Surrogate-model predictions

[estimated hybrid DFT (HSE06)] polar orthorhombic hafnium oxide in Pca21, No. 29, Na_Hf–Hf_i center: pairing energy for Na_Hf^-1 + Hf_i^+4 -> (Na_Hf–Hf_i)^+3 (energy cost of separating the pair) = 2.08 eV
[ML-hybrid DFT (HSE06)] rutile SnO2 in P42/mnm, Ca on Sn's site next to Te on O's site (remark: shallow levels aren't counted): (+2/0) thermodynamic transition level above the valence band edge = 1.69 eV
[estimated hybrid DFT (HSE06)] wurtzite beryllium oxide, Sb_Be–Li_i center (remark: shallow levels aren't counted): (0/-2) thermodynamic transition level above the valence band edge = 7.71 eV
[estimated hybrid DFT (HSE06)] α-alumina in R-3c, No. 167, Sn_Al–Sn_Al center (remark: shallow levels aren't counted): (0/-2) thermodynamic transition level above the valence band edge = 6.24 eV
[ML-hybrid DFT (HSE06)] silicon-I, Cu_i–Si_i center: pairing energy for p-type limit, EF = Ev (energy cost of separating the pair) = -0.34 eV
[ML-predicted hybrid DFT (HSE06)] CuAu-I ordered InGaAs2 in P-4m2, No. 115, Mn_Ga–N_As center, an ordered alloy (remark: shallow levels aren't counted): (0/-1) thermodynamic transition level above the valence band edge = 0.14 eV
[estimated hybrid DFT (HSE06)] bixbyite indium oxide in Ia-3, No. 206, Sc_In–Ti_In center (remark: shallow levels aren't counted): (+2/+1) thermodynamic transition level above the valence band edge = 0.15 eV
[ML-hybrid DFT (HSE06)] 2H-tungsten disulfide in P63/mmc, No. 194, Mo_W–Sr_W center: pairing energy for neutral defects (energy cost of separating the pair) = 0.08 eV
[surrogate hybrid DFT (HSE06)] beta-silicon nitride, O_N–Na_i center: pairing energy for EF = Ev + Eg/2 (energy cost of separating the pair) = -0.7 eV
[ML-hybrid DFT (HSE06)] HfZrO4 (HZO) in Pc, No. 7, W_Hf–V_Zr center, an ordered alloy (remark: shallow levels aren't counted): (-7/-8) thermodynamic transition level above the valence band edge = 5.51 eV
[estimated hybrid DFT (HSE06)] β-Ga2O3 in C2/m, Cd on Ga's site next to Sn on Ga's site (remark: shallow levels aren't counted): (+1/0) thermodynamic transition level above the valence band edge = 0.57 eV
[ML-predicted hybrid DFT (HSE06)] rutile titanium dioxide, Li_Ti–O_Ti center: pairing energy for Li_Ti^-3 + O_Ti^+1 -> (Li_Ti–O_Ti)^-2 (energy cost of separating the pair) = 0.69 eV
[ML-estimated DFT (r2SCAN)] CdTe (cadmium telluride) in F-43m, No. 216, interstitial F (F_i) diffusion, zinc-blende, 1- charge state: migration barrier = 0.92 eV
[surrogate hybrid DFT (HSE06)] monoclinic zirconia, V_O–V_O center: pairing energy for V_O^-1 + V_O^-1 -> (V_O–V_O)^-2 (energy cost of separating the pair) = 0.21 eV
[surrogate DFT (r2SCAN)] ZrSiO4 (zirconium silicate) in I41/amd, No. 141, interstitial Ta (Ta_i) diffusion, zircon-type, 5+ charge state: migration barrier = 1.08 eV
[ML-estimated hybrid DFT (HSE06)] zincblende zinc sulfide, Ni_Zn–Ti_Zn center (remark: shallow levels aren't counted): (0/-1) thermodynamic transition level above the valence band edge = 2.41 eV
[ML-estimated hybrid DFT (HSE06)] quartz-type germanium dioxide, substitutional Sn on the Ge site adjacent to vanadium at an interstitial site (remark: shallow levels aren't counted): (0/-1) thermodynamic transition level above the valence band edge = 4.76 eV
[ML-estimated hybrid DFT (HSE06)] c-boron arsenide, Ga_B–Si_As center: pairing energy for Ga_B^0 + Si_As^-1 + h⁺ -> (Ga_B–Si_As)^0 (energy cost of separating the pair) = 0.05 eV
[ML-predicted hybrid DFT (HSE06)] 2H-molybdenum disulfide in P63/mmc, No. 194, P_Mo–W_Mo center: pairing energy for neutral defects (energy cost of separating the pair) = -0.1 eV
[surrogate hybrid DFT (HSE06)] hexagonal lanthanum oxide, Li_La–Na_La center: pairing energy for neutral defects (energy cost of separating the pair) = 1.07 eV
[ML-hybrid DFT (HSE06)] tetragonal strontium titanate, Zn_Sr–H_i center (remark: shallow levels aren't counted): (+1/-1) thermodynamic transition level below the conduction band edge = 0.14 eV
[surrogate hybrid DFT (HSE06)] alpha-quartz silica, N_O–Zn_Si center (remark: shallow levels aren't counted): (+2/+1) thermodynamic transition level below the conduction band edge = 6.66 eV
[ML-estimated DFT (r2SCAN)] SiC (silicon carbide) in P63mc, No. 186, diffusion of the Cd_C-V_C complex, 4H, 2- charge state: migration barrier = 4.33 eV
[ML-hybrid DFT (HSE06)] periclase (magnesium oxide), Cr_i–Mn_i center (remark: shallow levels aren't counted): (+2/+1) thermodynamic transition level above the valence band edge = 4.05 eV